Neural-network predictions.

Compound, Symmetry, Method, Static permittivity
NaTaMn2CoO8, P63/mmc, ML-r2SCANh, 19.6
orthorhombic Cs₃SbO₄, Pmmn, ML-r2SCAN, 8.8
orthorhombic Ga₄O₄Se₃, Amm2, ML-r2SCAN, 14.3
orthorhombic AlYTe₃, Ama2, ML-r2SCAN and r2SCAN+rVV10, 10.1
Zr2Cr2Cu5Sb2O16, P42nm, ML-r2SCAN+U and HSE06, 14.9
tetragonal Ca₂Ga₂GeO₈H₂, I4̄2m, ML-r2SCAN, 8.1
triclinic Y₅Bi₃S₁₂, P1̄, ML-HSE06, 29.5
cubic Ho₂CdO₄, Fd3̄m, ML-r2SCAN, 13.6
hexagonal ScEuGe₄N₇, P6₃mc, ML-r2SCAN, 15.7
BaLa6Si3Bi6O24F2, P3m1, ML-r2SCAN, 27.5
Gd3ScO6, Ia-3, "ML-r2SCAN+rVV10, with HSE06's ε∞", 15.2
orthorhombic CuLi₂I₃, Cmc2₁, ML-r2SCAN, 5.62
monoclinic UCa₂Cs₃Se₆, C2/m, ML-HSE06+D3, 10.6
trigonal copper(I) perrhenate (CuReO₄), P3₁21, ML-r2SCAN+U+rVV10 and HSE06, 4.94
monoclinic Bi₂Cd₂Mg₃Te₇Se, C2/c, ML-r2SCAN and PBEsol+U, 26.8
orthorhombic Cd₄Mg₄SeS₇, Immm, ML-r2SCAN and r2SCAN+rVV10, 20.9